Machine-learning estimates, not calculations

When Ni3Ge(100) with a Cu(111) overlayer is calculated with ML-estimated r2SCAN+rVV10, the W_sep is 4.3 J/m2. We ran ML-estimated r2SCAN+rVV10 on Pm-3m SrMg(111) on Pm-3m ZrRu(100) and found that its W_sep is 3.3 J/m2. When SrSe(100) with a Ti(10-10) overlayer is calculated with ML-estimated r2SCAN+rVV10 (remark: this method failed a lab check: work of separation), the W_sep is 1.6 J/m2. When I4/mcm CuAl2(101) on Fm-3m NaCl(100) is calculated with ML-estimated r2SCAN+rVV10 (remark: this method failed a lab check: work of separation), the W_sep is 0.3 J/m2.